Machine-learning estimates, not calculations

- film of TaMoN (001) on RbSmS2 (10-11): surrogate r2SCAN+rVV10 (remark: this method failed a lab check: work of separation) W_sep 0.68 J/m2
- film of Al4CO4 (010) on Rh2S3 (100): surrogate r2SCAN+rVV10 W_sep 0.92 J/m2
- Immm Sr2PdO3(001) on F-43m GaAs(111)A: surrogate r2SCAN+rVV10 W_sep 0.98 J/m2
- Fm-3m ThP(100) on P63/mmc AuSn(10-11): surrogate r2SCAN+rVV10 W_sep 1.62 J/m2
- film of TaTe2 (20-1) on Mo2B (101): surrogate r2SCAN+rVV10 W_sep 1.75 J/m2
- film of BaPd (010) on ZrN (100): surrogate r2SCAN+rVV10 W_sep 0.84 J/m2
- Pm-3n Nb3Ge(111) on P21/m V2O5(001): surrogate r2SCAN+rVV10 (remark: this method failed a lab check: work of separation) W_sep 3.89 J/m2
- film of HfRu (110) on ZrSi2 (010): surrogate r2SCAN+rVV10 W_sep 4.45 J/m2